Machine-learning estimates, not calculations

{"compound": "ferroelectric orthorhombic HfO2", "system": "La-O pair (La(Hf)–O(i))", "method": "ML-estimated HSE06 hybrid DFT", "complex binding energy (isolated defects minus complex) for La(Hf) (q = 0) + O(i) (q = +2) → (La(Hf)-O(i)) (q = +2) [eV]": 0.88}